# Predictions of a model fitted to DFT for real and hypothetical materials

monoclinic Ca2Rh3SiP4 in Cm, monoclinic / ML-DFT (r2SCAN) / reflectance (633 nm): 48.7 %
tetragonal Zr12Zn3Si in P4/mmm, tetragonal / ML-DFT (r2SCAN) / reflectance (633 nm): 59.8 %
CeRhZn2 in Cmcm / ML-DFT (r2SCAN) / reflectance (633 nm): 55.4 %
monoclinic Ti5TaC3 in C2/m, monoclinic / ML-DFT (r2SCAN) / reflectance (633 nm): 45.0 %
trigonal CaLaNi2As2 in P-3m1, trigonal / ML-DFT (r2SCAN) / reflectance (633 nm): 42.0 %
tetragonal Sc5Cr4Al in P4/mmm, tetragonal / ML-DFT (r2SCAN) / reflectance (633 nm): 44.9 %
tetragonal Ca3MgIn2 in P4/mmm, tetragonal / ML-DFT (r2SCAN) / reflectance (633 nm): 60.9 %
monoclinic Mn2PdS4 in C2/m, monoclinic / ML-DFT (r2SCAN) / reflectance (633 nm): 44.5 %